Estimates from a network trained on simulations (not first-principles results)

Formula; Space group; Case; Method; Remark; Result
La2SeS2; Pnma; -; ML-r2SCAN; -; bulk modulus K 66 GPa
YPdBC(110); No. 129; -; ML-r2SCAN; -; work function Φ 3.55 eV
SrFe2Si2(101); No. 139; -; ML-r2SCAN; -; work function Φ 4.26 eV
Sr2Ca3Ti12Al9Pd2; P3m1; -; ML-r2SCAN; -; Drude plasma energy ħΩ_p 1.55 eV
Ca2AlBO6; No. 146; at 300 K; ML-r2SCAN; -; monoisotopic lattice thermal conductivity 5.8 W m-1 K-1
Cs4Sr6CuBi3Pt2; P4mm; -; ML-r2SCAN+rVV10; without LO-TO splitting; top zone-centre optical mode 161 cm^-1
Zr2TiC3; No. 164; -; ML-r2SCAN; -; room-temperature resistivity 17.2 micro-ohm cm
CsZr2O4F(001); No. 63; -; ML-r2SCAN; -; ionization potential 5.45 eV
Cu(111) on ZnAl2O4(001) (spinel structure); -; -; ML-r2SCAN+rVV10; this method failed a lab check; work of separation 0.87 J/m²
cubic RbCaF3(211); -; from the bulk band edges; ML-HSE06; -; ionization potential 9.25 eV
RaGa2Se4; Fddd; -; ML-r2SCAN+rVV10; -; estimated energy gap 2.55 eV
InCaAu2P2; No. 41; -; ML-r2SCAN; -; bulk modulus K 75 GPa